Output of a DFT surrogate for possibly hypothetical materials (not simulated directly):

ML-r2SCAN meta-GGA run on Hf3Zn2O (#213), neutral O vacancy, μ_O at the O-rich limit finished: defect formation energy = 5.89 eV
ML-r2SCAN meta-GGA run on a-P2O5-ZrO2-MgO (47.1 mol% ZrO2 and 5.9 mol% MgO, balance P2O5) (remark: a learned potential made the glass) finished: static dielectric constant = 8.1
ML-r2SCAN meta-GGA run on Sr4Cu3Sn13Pd6Au3 (132) (#65) finished: surface formation energy = 0.73 J/m²
ML-r2SCAN+rVV10 run on Li2SiSe3 (Cc) (remark: without LO-TO splitting) finished: top zone-centre optical mode = 484 cm^-1
ML-r2SCAN with HSE06 band edges run on ScSn2 on Ge(111) (remark: this method failed a lab check) finished: Schottky barrier height for electrons = 0.33 eV
ML-r2SCAN meta-GGA run on amorphous B91P9 (remark: a learned potential made the glass) finished: density ρ = 4.47 g/cm^3
ML-r2SCAN meta-GGA run on PdAuZn2 (012) (#51) finished: surface formation energy = 1.09 J/m²
ML-HSE06 hybrid DFT run on K2H2Po (010) (#15), from the bulk band edges finished: VBM depth below vacuum = 4.42 eV
ML-r2SCAN+rVV10 run on TiAl3-type NbGa3(101)/rhombohedral RbLuS2(10-14) junction (remark: this method failed a lab check) finished: interfacial work of separation = 0.90 J/m²
ML-r2SCAN meta-GGA run on BaTi6Cd2O15 (P2/c) (remark: without LO-TO splitting) finished: top zone-centre optical mode = 859 cm^-1
ML-HSE06 hybrid DFT run on TlGaO3 (#148) finished: predicted band gap Eg = 1.56 eV
ML-r2SCAN meta-GGA run on ZnSc4Ti(AsO4)6 (Cm), (11-2) surface finished: VBM depth below vacuum = 7.53 eV
ML-HSE06 with spin–orbit coupling run on AlAs1−xPx (x = 0.125)/GaAs1−xPx (x = 0.3125) (substrate: GaAs(001)) (remark: this method failed a lab check) finished: valence band offset ΔEv (positive if lower in GaAs0.6875P0.3125) = -0.55 eV
ML-r2SCAN+rVV10 with HSE06 band edges run on cubic MgSe(100) on top of hexagonal MoSe2(0001) finished: valence band offset ΔEv (positive if lower in MoSe2) = -0.17 eV
ML-HSE06 with spin–orbit coupling run on Si/Si0.625Ge0.25Sn0.125 (substrate: Si0.625Ge0.375(001)) (remark: this method failed a lab check) finished: conduction band offset ΔEc (positive if lower in Si) = 0.30 eV
ML-r2SCAN with HSE06 band edges run on Pd2B on InGaP2(110) (remark: this method failed a lab check) finished: Schottky barrier height for electrons = 0.89 eV